Estimates, from a fitted model

# ML-estimated fusion temperature [K]; ML-estimated CTE [10⁻⁶/K]
SbCl3O [Pna21, No. 33] = 399 27
MgSb = 999 14
Ag5Au3 = 1242 16
AuSb = 720 15
DyIr2Ge2 = 2032 10
F2 = 78.0 44
K0.41Cs0.59Cl = 894 41
TiPtO [P63/mmc] = 1895 10
Co2Cu = 1453 15
Pt4S = 1358 9
Cs9La3SbCl23 = 914 32
NBr = 237 41
Rb4CaCl6 = 997 36
ZrCr = 1784 9
Gd3In5O12 = 2189 8
Zn2Sb = 672 20